Machine-learning estimates, not calculations

crystal; functional; remark; work of separation [J/m²]
film of cubic Fe(110) on tetragonal SrMoO₄(001); surrogate r²SCAN+rVV10; this method failed a lab check: work of separation; 1.3
film of monoclinic Ga₄GeO₈(001) on chalcopyrite ZnSnSb₂(110); surrogate r²SCAN+rVV10; -; 1.1
Rh(001) on a CeO₂(111) (fluorite type) substrate; surrogate r²SCAN+rVV10; this method failed a lab check: a work of adhesion's change between two substrates; 1.9
film of tetragonal Y₂BiO₂(001) on orthorhombic GeSe(100); surrogate r²SCAN+rVV10; this method failed a lab check: work of separation; 1.8
film of tetragonal MoSi₂(001) on cubic RhSi(100); surrogate r²SCAN+rVV10; -; 3.3
film of orthorhombic PtGe₂(110) on anti-bixbyite Mg₃P₂(110); surrogate r²SCAN+rVV10; this method failed a lab check: work of separation; 1.2
P63/mmc Mo2GaC(0001) on P43212 Cu2S(100); surrogate r²SCAN+rVV10; this method failed a lab check: work of separation; 2.6
film of cubic BeS(110) on monoclinic HfZrO₄(001) [ferroelectric hafnia (100)]; surrogate r²SCAN+rVV10; -; 0.9
P6322 Ni3N(0001) on Fd-3m Ge(110); surrogate r²SCAN+rVV10; this method failed a lab check: work of separation; 3.3
Pm-3m Ni3Si(110) on Fm-3m NaH(100); surrogate r²SCAN+rVV10; this method failed a lab check: work of separation; 2.1
film of orthorhombic PdS₂(001) on orthorhombic BaAu₂P₄(001); surrogate r²SCAN+rVV10; -; 0.4
film of cubic Rb₂PtCl₆(100) on tetragonal BaS₃(001); surrogate r²SCAN+rVV10; -; 0.2